Machine-learning estimates, not calculations

lead(110) (Fm$\bar{3}$m)/rhodium(III) sulfide (010) (Pbcn) junction / ML-predicted r2SCAN+rVV10 (remark: this method failed a lab check: work of separation) / work of separation: 1.52 J/m²
indium(001) (I4/mmm)/TaRu(111) (P4/mmm) junction / ML-predicted r2SCAN+rVV10 / work of separation: 3.28 J/m²
aluminum(100) (Fm$\bar{3}$m)/palladium ditelluride (0001) (P$\bar{3}$m1) junction / ML-predicted r2SCAN+rVV10 / work of separation: 1.09 J/m²
Fm-3m Pd(110) on P21/m ZrTe3(10-1) / ML-predicted r2SCAN+rVV10 / work of separation: 2.54 J/m²
LaRh(010) (Cmcm)/FeAl$_{3}$Si$_{2}$(110) (Pbcn) junction / ML-predicted r2SCAN+rVV10 / work of separation: 1.99 J/m²
phosphorus(010) (Cmce)/InGaP$_{2}$(112) (P$\bar{4}$m2) [zincblende (110)] junction / ML-predicted r2SCAN+rVV10 / work of separation: 0.27 J/m²
Nb$_{4}$N$_{5}$(100) (I4/m)/yttrium pyrogermanate (100) (P4$_{3}$2$_{1}$2) junction / ML-predicted r2SCAN+rVV10 (remark: this method failed a lab check: work of separation) / work of separation: 1.59 J/m²
lithium(110) on Mo-terminated A15-structured trimolybdenum silicide (110) / ML-predicted r2SCAN+rVV10 (remark: this method has passed no lab check, and failed one on pairs that react) / work of separation: 2.39 J/m²
strontium pyroniobate (010) (Cmc2$_{1}$)/InGaAs$_{2}$(100) (P$\bar{4}$m2) [zincblende (110)] junction / ML-predicted r2SCAN+rVV10 / work of separation: 0.8 J/m²
tin dioxide (110) (P4$_{2}$/mnm)/hafnium germanate (112) (I4$_{1}$/a) junction / ML-predicted r2SCAN+rVV10 / work of separation: 1.89 J/m²
Nb$_{5}$Se$_{4}$(100) (I4/m)/zirconium carbide (100) (Fm$\bar{3}$m) junction / ML-predicted r2SCAN+rVV10 / work of separation: 0.84 J/m²
I4/mmm TiAl3(101) on P63/mmc V2AlC(0001) / ML-predicted r2SCAN+rVV10 / work of separation: 4.2 J/m²